Rough figures, taken from calculations and perturbed at random.

Estimated E$_{bind}$ (> 0 is attractive) for (Ca$_{\mathrm{Al}}$-Hf$_{\mathrm{Al}}$)$^{+}$ formed from Ca$_{\mathrm{Al}}^{0}$ + Hf$_{\mathrm{Al}}^{+}$ for the Ca–Hf complex (CaAl–HfAl) in wurtzite aluminum nitride (approximate PBE0): about 0.4 eV.
When monolayer SnSe$_{2}$ stacked on monolayer Sb$_{2}$Te$_{2}$Se (remark: unreliable, as it has next to no gap; this method failed a lab check: barrier for holes) is treated with approximate r2SCAN+rVV10 with HSE06 band edges, the valence band offset ΔE$_{v}$ (positive if lower in SnSe$_{2}$) is about 1.17 eV.
According to approximate LDA (Quantum ESPRESSO, on a learned potential's structure), the E$_{seg}$ per defect for a Σ11(332) grain boundary in Mo with C in hole 1 equals about -1.59 eV.
Method: approximate DFT (r2SCAN); property: work of separation W$_{sep}$ without relaxation; structure: crystalline Nb3Rh on amorphous ZrO2 with 2 O/nm² between them (remark: a learned potential made the glass); value: 3.6 J/m².
Note on the Ag–H complex (Ag$_{\mathrm{Si}}$–H$_{\mathrm{i}}$) in diamond cubic silicon (No. 227): (+/0) thermodynamic transition level below the conduction band edge with approximate hybrid DFT (HSE06) is 0.5 eV.
Here the [0 0 1] migration barrier for the W–vacancy pair moving on the Hf sublattice in hafnium oxide (No. 14, monoclinic, 2- charge state) (remark: The r2SCAN search in the smaller supercell gave a path whose top lies 0.2 eV above this path's highest saddle in that same cell) is given by approximate hybrid DFT (HSE06) as 3.92 eV.
